Estimates for ideal, clean interfaces

{"compound": "BaSb2O6 (10-11) grown on InSb (110)", "method": "ML-predicted r²SCAN+rVV10", "work of separation (WoS) [J m-2]": 0.63}
{"compound": "Ca(111) on Ni2B(112) (CuAl2 structure)", "method": "ML-predicted r²SCAN+rVV10", "remark": "this method has passed no lab check, and failed one on pairs that react", "interfacial cleavage energy [J m-2]": 3.09}
{"compound": "Zr2Se (100) grown on MoO3 (100)", "method": "ML-predicted r²SCAN+rVV10", "remark": "this method failed a lab check: work of separation", "work of separation (WoS) [J m-2]": 1.69}
{"compound": "YbSi2 (10-11) grown on monoclinic HfO2 (10-1)", "method": "ML-predicted r²SCAN+rVV10", "remark": "this method failed a lab check: work of separation", "work of separation (WoS) [J m-2]": 1.29}
{"compound": "Tm (0001) grown on KDyS2 (0001)", "method": "ML-predicted r²SCAN+rVV10", "remark": "this method failed a lab check: work of separation", "work of separation (WoS) [J m-2]": 0.33}
{"compound": "BaNiO3 (10-10) grown on NdSe2 (100)", "method": "ML-predicted r²SCAN+rVV10", "work of separation (WoS) [J m-2]": 0.56}
{"compound": "Ba(110) on N-ended TaN(10−12) (tungsten carbide structure)", "method": "ML-predicted r²SCAN+rVV10", "remark": "this method has passed no lab check, and failed one on pairs that react", "interfacial cleavage energy [J m-2]": 2.23}
{"compound": "Rb2S (111) grown on SrSb2O6 (11-20)", "method": "ML-predicted r²SCAN+rVV10", "work of separation (WoS) [J m-2]": 0.74}